# Learned estimates of DFT results

Calculations on a neutral Nd vacancy in NdAgAs2 (Pnma) (Nd-rich) with ML-r²SCAN yield a formation energy without structural relaxation of 6 eV.
Calculations on a neutral O-site vacancy (v_O) in ScVO4 (#152) (oxygen chemical potential at its upper limit) with ML-r²SCAN yield a formation energy without structural relaxation of 6 eV.
With ML-r²SCAN, we obtain for a neutral B-site vacancy (V_B) in WB2 (#191) (boron chemical potential at its upper limit) a formation energy without structural relaxation of 0.39 eV.
Calculations on a neutral Rh vacancy in CoRh2Pd (R3m) (Rh-rich) with ML-r²SCAN yield a formation energy without structural relaxation of 1.8 eV.
With ML-r²SCAN, we obtain for a neutral Sm-site vacancy (V_Sm) in SmRh2B2C (#139) (samarium chemical potential at its upper limit) a formation energy without structural relaxation of 6 eV.
Calculations on a neutral Sc vacancy in ScHfBO5 (P31) (Sc-rich) with ML-r²SCAN yield a formation energy without structural relaxation of 16 eV.
Calculations on a neutral O-site vacancy (V_O) in SrMgAs2O7 (#14) (oxygen chemical potential at its upper limit) with ML-r²SCAN yield a formation energy without structural relaxation of 3.0 eV.
With ML-r²SCAN, we obtain for a neutral Sc-site vacancy (V_Sc) in ScAl5 (#182) (scandium chemical potential at its upper limit) a formation energy without structural relaxation of 2.7 eV.
With ML-r²SCAN, we obtain for a neutral Zr-site vacancy (V_Zr) in Zr3Cu4Si2 (#189) (zirconium chemical potential at its upper limit) a formation energy without structural relaxation of 3.8 eV.
Calculations on a neutral O-site vacancy (V_O) in Sr5Rh5O17 (#58) (oxygen chemical potential at its upper limit) with ML-r²SCAN yield a formation energy without structural relaxation of 1.8 eV.
With ML-r²SCAN, we obtain for a neutral C-site vacancy (V_C) in ScHf3C2Se2 (#194) (carbon chemical potential at its upper limit) a formation energy without structural relaxation of 3.5 eV.
With ML-r²SCAN, we obtain for a neutral Se-site vacancy (V_Se) in La4CaOSe6 (#186) (selenium chemical potential at its upper limit) a formation energy without structural relaxation of 4.5 eV.